Read every value below as a machine-learned estimate of what the stated method would give, not as a calculation or measurement. Some random noise has been added.

If ML-predicted HSE06 is used for Mg on B's site next to interstitial Pd in h-BN (P63/mmc), the resulting binding energy Eb (neutral pair from neutral constituents, energy cost of separating the pair) is about 5.3 eV.
Next is an overlayer of Ga(010) on ζ-Fe2N-type W2C(111) with fluorine at 0.79 monolayer coverage at the buried interface (remark: not checked against measurements), where ML-predicted r2SCAN puts the relaxed work of separation (cost per unit area of detaching the film, with the impurity on the more favourable face) at 0.8 J m-2.
Note on a Li–Fe defect pair (Liᵢ–Feᵢ) in zinc-blende Si₀.₅Ge₀.₅ (No. 216, ordered alloy): Eb (neutral defects, energy released on pairing) with ML-predicted HSE06 is 1.0 eV.
Going by ML-predicted HSE06, the pair binding strength (energy by which the neutral pair lies below its separate neutral constituents) for a pair of adjacent defects in 1L WSe2 comprising the As_Se substitutional defect and gold occupying one W site should be 1.38 eV.
The ML-predicted HSE06 result for the pair binding energy (neutral pair from neutral constituents, positive = bound) of C_S-Br_S in tungstenite (tungsten disulphide) (P63/mmc, no. 194) is about 1.5 eV.
Within ML-predicted r2SCAN, the segregation energy per dopant atom for interstitial carbon located at the Si(001)/a-La2O3 boundary (remark: an idealized interface; a learned potential made the glass) comes to -1.1 eV.
The short answer is that the ML-predicted r2SCAN bulk-to-interface transfer energy (dopant energy at the best interface site minus that in the semiconductor) for the hydrogen interstitial in the interfacial region of TaC/Si(110) (remark: an idealized interface) is -1.0 eV.
Modelling the complex formed by a substitutional oxygen impurity at the carbon site and hydrogen in an interstitial position (O_C–H_i) in 4H-SiC with ML-predicted HSE06, one finds that the binding energy of the complex (neutral defects, > 0 is attractive) is 2.3 eV.
Result for carbon on a host lattice site at the Si(111) face beneath a layer of ScZn12 (relaxed from COD 1527690) (remark: an idealized interface), ML-predicted r2SCAN level, interfacial segregation energy (energy at the preferred interface site, taking the semiconductor interior as zero): -0.4 eV.
Evaluating the relaxed work of separation (cost per unit area of detaching the film, with the impurity on the more favourable face) for Rh(111)/delafossite-type PtCoO2(01-12) with 2.9 atoms of fluorine per square nanometre between film and substrate (remark: this method has passed no lab check, and failed one on pairs that react) with ML-predicted r2SCAN+rVV10 gives 2.33 J m-2.
Estimated total cluster binding energy for the C2V complex in Si-I (remark: all defects neutral) (ML-predicted HSE06): 1.2 eV.
What does ML-predicted HSE06 give for the complex binding energy for neutral pair from neutral constituents (positive = bound) of O$_{\mathrm{i}}$-C$_{\mathrm{As}}$ in cubic BAs? 1.61 eV.
Question: For Sn(100) on β-YF3-type YF3(010) with 12.7 chlorine atoms per square nanometre where the two meet (remark: not checked against measurements), what is the relaxed work of separation (cost per unit area of detaching the film, with the impurity on the more favourable face) in ML-predicted r2SCAN? Answer: 0.1 J m-2.
Question: For Cr(110) on N-terminated TaN(11-21) (ε-TaN type) with boron at a coverage of 1/2 ML trapped beneath the film (remark: this method has passed no lab check, and failed one on pairs that react), what is the relaxed adhesion energy (work per area to split the interface, minimized over which surface keeps the impurity) in ML-predicted r2SCAN+rVV10? Answer: 3.0 J m-2.
If ML-predicted HSE06 is used for the dopant-decorated vacancy AsN3V in diamond-cubic germanium (remark: all defects neutral), the resulting total vacancy-dopant binding energy is 7.4 eV.
